Formula & Space group & Case & Theory & Remark & Result \\
\hline
Cs$_{3}$TaS$_{4}$ & #62 & for T = 300 K & ML-r²SCAN+rVV10 & - & frequency below which heat is carried (90%) 76 cm-1 \\
Ag3AlZrTe4 & P-43m & - & ML-r²SCAN+rVV10 shifted to the HSE06 gap & - & direct absorption at 589 nm 3.7 per μm \\
Ti$_2$ZrMgC & P4/mmm, no. 123 & - & ML-r2SCAN & - & bulk over shear modulus 1.37 \\
Cr(110) on a Mo$_2$N(100) (anti-anatase type) substrate & - & - & ML-r²SCAN+rVV10 & this method failed a lab check & contact angle 76 degrees \\
ThSc2Mn2Al2Ga & Cmmm & - & ML-r2SCAN & - & Debye temperature 365 K \\
Ni$_4$Y$_8$Ba$_5$O$_{21}$ & I4/m, no. 87 & - & ML-r2SCAN & - & vibrational free energy (600 K) -82 meV/atom \\
InAlSc$_6$S$_6$O$_6$ & Cm, no. 8 & - & ML-r2SCAN & - & density 3.64 g/cm³ \\
Pt$_2$PdCrBa$_8$ & Cmmm, no. 65 & - & ML-r2SCAN & - & interband ε2 (1 eV) 21.5 \\
Ra4Ca3Mg34Cu3Ge18 & I-42m & - & ML-r2SCAN & - & states at the Fermi level 0.150 per eV per atom \\
CaNdNbIr2 & I-4m2 & - & ML-r2SCAN & - & elastic constant (C44) 20.3 GPa \\
GaP$_{0.6875}$Sb$_{0.3125}$/Al$_{0.25}$Ga$_{0.75}$As$_{0.625}$Sb$_{0.375}$ heterojunction, (110) orientation, at the in-plane lattice constant of In$_{0.018}$Ga$_{0.982}$As & - & - & ML-HSE06 + spin-orbit coupling & - & predicted first layer's gap 1.42 eV \\
YRhO3 & Pnma & - & ML-r2SCAN & - & reflectance below the gap 0.229 \\